* DyInTe2 in #166: ML-r2SCAN+rVV10 plasma frequency 0.72 eV